These calculated values have been blurred a little, so none is exact.

Approximate r2SCAN+rVV10 with HSE06 band edges predicts the valence band offset Ev(CsAgO) − Ev(SrCaGe) for I4/m CsAgO(101) on Pnma SrCaGe(101) to be about -2.99 eV.
Evaluating the conduction band offset Ec(GeS) − Ec(MoS2) for Pnma GeS(100) on R3m MoS2(0001) with approximate r2SCAN+rVV10 with HSE06 band edges gives about 1.4 eV.
If you need the barrier height ΦBp for a film of ScRu on CdTe(001) (remark: this method failed its lab check), approximate r2SCAN with HSE06 band edges gives about 1.4 eV.
At the approximate PBE0 level, the binding energy Eb for (Ge(Y)-O(i))^{•••} formed from Ge(Y)^{•} + O(i)^{••} (positive = bound) for the O–Ge complex (O(i)–Ge(Y)) in C-type yttria (remark: the host may rearrange around Ge_Y–O_i(+3)) is 0.39 eV.
Our approximate r2SCAN estimate of the (0/-1) defect level above the top of the valence band for the N–N complex (N(i)–N(i)) in gallium nitride (remark: at or just beyond a band edge in HSE06) is about 2.61 eV.
